These calculated values have been blurred a little, so none is exact

4H-SiC, Fe interstitial migration, q=0, unpaired electrons: 2 by approximate DFT-r2SCAN → migration barrier (within the (0 0 1) plane) 2.01 eV